{"formula": "trigonal Mg3Nb6O11", "sg": "P-3m1", "case": "O vacancy (v_O) diffusion, ion charge: -2, path: the easiest", "xc": "ML-r2SCAN on a learned potential's paths", "diffusion energy barrier [eV]": 1.70}